Properties predicted by machine learning (not simulated directly)

Ga(010) on Si2N2O(110) (sinoite structure) / ML-r²SCAN+rVV10 (remark: this method failed a lab check) / work of separation 1.47 J/m²
P63/mmc SrIn2P2(10-10) on F-43m VFeSb(110) / ML-r²SCAN+rVV10 with HSE06 band edges / valence offset (film less substrate) 0.87 eV
BaO8P2Te in P-1 / ML-r²SCAN+U / hole mass 4.7 m_e
ErHfSi2Zn in Pmmn / ML-DFT (r2SCAN) (remark: 4f levels left out) / predicted band gap 0.00 eV
Ba5Cu4Ga6Zn10 in R-3m / ML-DFT (r2SCAN) / resistivity at 300 K 70 μΩ cm
Bi5Fe2O12 in C2/m, (100) surface / ML-DFT (r2SCAN) / work function 4.53 eV
KDyCu2S3 in P-1 / ML-DFT (r2SCAN) / hole mass 1.18 m_e
FeO5Pb2 (112) in Cmcm / ML-r²SCAN+U+rVV10 / surface energy 0.70 J/m²
C3Cu2In2S (120) in Pmn21 / ML-DFT (r2SCAN) / surface energy 0.57 J/m²
Pd5Te3 in P2 / ML-r²SCAN+rVV10 / energy of formation -0.31 eV per atom
CaF2(111) covered by NbP(001), fit 3 / ML-r²SCAN+rVV10 with HSE06 band edges (remark: this method failed a lab check) / electron barrier 2.34 eV
CaNi6Rh2Ti9Zr2 in P4/mmm / ML-DFT (r2SCAN) / predicted band gap 0.00 eV
Na(110) on MgCO3(10−14) (calcite structure) / ML-r²SCAN+rVV10 with HSE06 band edges / electron barrier 1.29 eV
Ba3NTe (110) in Pm-3m / ML-DFT (r2SCAN) / work function 2.34 eV
Ru3Ir on amorphous SiO2 / ML-DFT (r2SCAN) (remark: a learned potential made the glass; this method failed a lab check) / effective work function 4.45 eV
As2BaO10Sn4 in Pmmn / ML-DFT (r2SCAN) / energy of formation -1.70 eV per atom